{"compound": "O16H12Ag2As8", "space_group": "P-1", "method": "ML-r²SCAN+rVV10 shifted to the HSE06 gap", "birefringence at 589 nm": 0.09}
{"compound": "orthorhombic Cs₂NiPb", "space_group": "Cmcm", "method": "ML-r²SCAN shifted to the HSE06 gap with spin–orbit coupling", "birefringence at 589 nm": 0.8}
{"compound": "RbTaBr6", "space_group": "R-3", "method": "ML-r²SCAN shifted to the HSE06 gap", "birefringence at 589 nm": 0.025}
{"compound": "orthorhombic GaAsSe", "space_group": "Pnma", "method": "ML-r²SCAN shifted to the HSE06 gap", "birefringence at 589 nm": 0.3}
{"compound": "Y3Ga2C3N6F9", "space_group": "P1", "method": "ML-r²SCAN shifted to the HSE06 gap", "birefringence at 589 nm": 0.4}
{"compound": "orthorhombic HgDyCuTe₂Se", "space_group": "Cmcm", "method": "ML-r²SCAN+rVV10 shifted to the HSE06 gap", "birefringence at 589 nm": 0.5}
{"compound": "AlBi2As3S12", "space_group": "R3", "method": "ML-r²SCAN+rVV10 shifted to the HSE06 gap", "birefringence at 589 nm": 0.17}
{"compound": "Li2Bi2PuS6", "space_group": "C2/m", "method": "ML-r²SCAN shifted to the HSE06 gap", "birefringence at 589 nm": 0.5}